# A fitted model's guesses for materials that may not exist

1. P41212 SiO2(101) on Pnma TiSi(110): ML-r²SCAN+rVV10 (remark: this method failed a lab check) W_sep 2.25 J m-2
2. RbMgPO4 (rubidium magnesium phosphate) in P2: ML-r²SCAN low-frequency dielectric constant 5.93
3. Sr5LaNbO12 in P21/c: ML-r²SCAN ΔHf -2.73 eV/atom
4. cobalt tantalum telluride CoTaTe4 in I4_1md: ML-HSE06 estimated bandgap 0.00 eV
5. a-Hf0.7Nb0.25Ge0.05O2.13: ML-r²SCAN+rVV10 (remark: a learned potential made the glass) mass density 7.84 g/cc
6. In1 O1 S2 Y1 in P4/nmm: ML-HSE06 electronic dielectric constant 6.16
7. F7 P1 Si1 in P-1: ML-r²SCAN+rVV10 estimated bandgap 6.25 eV
8. intermetallic Li2AgSn in Fm-3m: ML-r²SCAN plasma energy ħω_p 7.14 eV
9. strontium cadmium oxide Sr5CdO6 in C2/m, (131) slab: ML-r²SCAN ionization potential 3.86 eV
10. LaBO3 in P21/m, O vacancy: ML-HSE06 (remark: further charges may be stable) E(0/-1) - E_VBM 5.35 eV
11. AgScSe2 in P-3m1, N on Se's site: ML-r²SCAN with HSE06 band edges (remark: further charges may be stable) E(0/-1) - E_VBM 0.00 eV
12. BaCuAg in I-4m2, (116) surface: ML-r²SCAN specific surface energy 0.55 J m-2